Estimates for ideal, clean interfaces

* α-GaGeTe(0001) on top of orthorhombic Ag2BaSnS4(010): ML-r2SCAN+rVV10 work of separation per unit area 0.27 J m-2
* I4/mmm WSi2(001) on Pna21 BeSiN2(100): ML-r2SCAN+rVV10 (remark: this method failed a lab check: work of separation) work of separation per unit area 2.42 J m-2
* orthorhombic RuSb2(110) on top of hexagonal CrSi2(10-10): ML-r2SCAN+rVV10 work of separation per unit area 2.54 J m-2
* NiAl(110) on LaGaO3(010) (orthorhombic perovskite structure): ML-r2SCAN+rVV10 (remark: this method failed a lab check: a work of adhesion's change between two substrates) interface separation energy 2.02 J m-2